Estimates for ideal, clean interfaces

Within ML-r²SCAN+rVV10, the trigonal Sc<sub>2</sub>C (0001)/orthorhombic SnWO<sub>4</sub> (010) interface (remark: this method failed a lab check: work of separation) is found to have a W<sub>sep</sub> of 2.39 J m⁻².
the cubic ThN (100)/orthorhombic PtSi (100) interface was studied in ML-r²SCAN+rVV10, where its W<sub>sep</sub> equals 3.03 J m⁻².
R3c BiFeO3(11-20) on Fm-3m Li2S(110) was studied in ML-r²SCAN+rVV10, where its W<sub>sep</sub> equals 1.45 J m⁻².
the trigonal Sb<sub>2</sub>Te (0001)/monoclinic YTaO<sub>4</sub> (010) interface was studied in ML-r²SCAN+rVV10 (remark: this method failed a lab check: work of separation), where its W<sub>sep</sub> equals 0.35 J m⁻².
the orthorhombic NiSi (001)/cubic BeS (110) interface was studied in ML-r²SCAN+rVV10 (remark: this method failed a lab check: work of separation), where its W<sub>sep</sub> equals 1.34 J m⁻².
Within ML-r²SCAN+rVV10, the trigonal La<sub>2</sub>O<sub>3</sub> (0001)/hexagonal BN (0001) interface is found to have a W<sub>sep</sub> of 0.34 J m⁻².
Within ML-r²SCAN+rVV10, Cr(110) on Li2CO3(001) (zabuyelite structure) (remark: this method failed a lab check: a work of adhesion's change between two substrates) is found to have a W<sub>sep</sub> of 0.44 J m⁻².
the trigonal Ti<sub>3</sub>O (10-10)/hexagonal TiB<sub>2</sub> (0001) interface was studied in ML-r²SCAN+rVV10, where its W<sub>sep</sub> equals 5.32 J m⁻².
Within ML-r²SCAN+rVV10, the rhombohedral InSe (0001)/trigonal InSiTe<sub>3</sub> (0001) interface is found to have a W<sub>sep</sub> of 0.29 J m⁻².
Within ML-r²SCAN+rVV10, Pm-3m TiIr3(110) on Fd-3m LaPt2(110) is found to have a W<sub>sep</sub> of 4.38 J m⁻².
the tetragonal Zr<sub>2</sub>Si (001)/tetragonal Ca<sub>4</sub>Bi<sub>2</sub>O (001) interface was studied in ML-r²SCAN+rVV10 (remark: this method failed a lab check: work of separation), where its W<sub>sep</sub> equals 1.51 J m⁻².
Pm-3m TmAu(100) on Fm-3m HfO2(110) was studied in ML-r²SCAN+rVV10 (remark: this method failed a lab check: work of separation), where its W<sub>sep</sub> equals 2.35 J m⁻².